Surrogate-model predictions

| Compound | Functional | Remark | Work of separation W_sep [J/m2] |
|---|---|---|---|
| Rh(111) on Hf-ended SrHfO3(010) (orthorhombic perovskite structure) | ML-predicted r2SCAN+rVV10 | this method failed a lab check: a work of adhesion's change between two substrates | 1.67 |
| film of tetragonal CoPt(001) on trigonal MgI₂(0001) | ML-predicted r2SCAN+rVV10 | this method failed a lab check: work of separation | 0.39 |
| film of marcasite-type CuSe₂(001) on fcc Co(100) | ML-predicted r2SCAN+rVV10 | - | 3.09 |
| film of hexagonal Zr₅Al₃C(10-10) on L21 Co₂FeAl(110) | ML-predicted r2SCAN+rVV10 | - | 3.8 |
| film of rhombohedral ZnPdF₆(01-12) on cubic K₂SiF₆(111) | ML-predicted r2SCAN+rVV10 | - | 0.21 |
| film of hcp Lu(10-10) on cubic VH₂(111) | ML-predicted r2SCAN+rVV10 | - | 2.48 |
| P63/mmc Be(0001) on P42/mnm V8N(100) | ML-predicted r2SCAN+rVV10 | - | 4.57 |
| film of cubic HfN(100) on cubic MgPd(100) | ML-predicted r2SCAN+rVV10 | - | 3.33 |
| film of monoclinic Nb₂Se(001) on tetragonal Ag₂BaGeS₄(001) | ML-predicted r2SCAN+rVV10 | this method failed a lab check: work of separation | 0.65 |
| Fm-3m Rh2P(100) on Fm-3m Pt(111) | ML-predicted r2SCAN+rVV10 | - | 4.22 |
| Fm-3m LaSe(100) on Pm-3m TlCl(100) | ML-predicted r2SCAN+rVV10 | this method failed a lab check: work of separation | 0.56 |
| Pm-3m Ba3SnO(110) on Fm-3m PbSe(111) | ML-predicted r2SCAN+rVV10 | this method failed a lab check: work of separation | 1.24 |
| film of hexagonal Ru(10-10) on tetragonal Fe₂B(001) | ML-predicted r2SCAN+rVV10 | - | 5.07 |
| Fm-3m DyH2(111) on R-3c GaF3(0001) | ML-predicted r2SCAN+rVV10 | this method failed a lab check: work of separation | 2.13 |
| film of C15 YNi₂(110) on cubic Nb₃Ge(100) | ML-predicted r2SCAN+rVV10 | - | 3.97 |
| film of orthorhombic PbO(100) on tetragonal BaWO₄(101) | ML-predicted r2SCAN+rVV10 | - | 0.44 |
| film of cubic BAs(111)B on rhombohedral Al₄C₃(0001) | ML-predicted r2SCAN+rVV10 | - | 1.89 |
| film of cubic LaCd(110) on C15 YPt₂(100) | ML-predicted r2SCAN+rVV10 | - | 2.64 |
| film of hexagonal Ti₂GaC(10-10) on orthorhombic InBr(010) | ML-predicted r2SCAN+rVV10 | this method failed a lab check: work of separation | 0.96 |
| film of C15 YNi₂(111) on cubic PbS(100) | ML-predicted r2SCAN+rVV10 | this method failed a lab check: work of separation | 2.31 |
| film of orthorhombic Pt₃Ge₂(001) on monoclinic HfTe₃(001) | ML-predicted r2SCAN+rVV10 | - | 0.6 |
| anatase-structured TiO₂(001) with a Sb(0001) overlayer | ML-predicted r2SCAN+rVV10 | this method failed a lab check: a work of adhesion's change between two substrates | 0.33 |
| film of α-Pa(110) on hexagonal Co(10-11) | ML-predicted r2SCAN+rVV10 | - | 5.1 |
| Ta-terminated Ta₂N(0001) with a Pd(111) overlayer | ML-predicted r2SCAN+rVV10 | this method has passed no lab check, and failed one on pairs that react | 5.62 |
| Pa-3 RuS2(100) on R-3c Al2O3(11-23) | ML-predicted r2SCAN+rVV10 | - | 0.69 |
| Fm-3m Th(111) on Pnnm Pd2B(010) | ML-predicted r2SCAN+rVV10 | - | 3.34 |
| film of tetragonal V₃B₂(100) on hexagonal Be(0001) | ML-predicted r2SCAN+rVV10 | - | 4.47 |
| film of tetragonal LaCuOSe(102) on cubic NaBr(100) | ML-predicted r2SCAN+rVV10 | - | 0.61 |
| P213 RhSi(100) on Pm-3n V3Ge(100) | ML-predicted r2SCAN+rVV10 | - | 4.04 |
| film of orthorhombic Mo₂C(010) on hexagonal Nb₄AlC₃(0001) | ML-predicted r2SCAN+rVV10 | - | 4.82 |
| film of orthorhombic Fe₃Al₂Si₄(001) on AlB2-type YSi₂(11-20) | ML-predicted r2SCAN+rVV10 | - | 2.62 |
| film of cubic Mo₃Ga(111) on cubic NdB₆(111) | ML-predicted r2SCAN+rVV10 | - | 3.05 |